Estimates, from a fitted model

# ML-estimated modulus of rigidity [GPa]; ML-estimated Young's modulus [GPa]; ML-estimated Debye temperature [K]; ML-estimated volume per atom [Å³]
CuH6C2 is 11 27 351 8.44
CrCoSr3O6 is 58 150 402 13.29
BAs0.96Sb0.04 is 120 270 645 13.91
MoCa3O5I2 is 18 46 242 20.7
Cu2Al0.01Ge0.99Se3 is 24 62 250 21.7
Ru2NbScAs2 is 76 200 310 15.82
Hg0.92Rh0.08 is 9 24 86.4 22.8
MoReCr2O8 is 100 260 579 10.46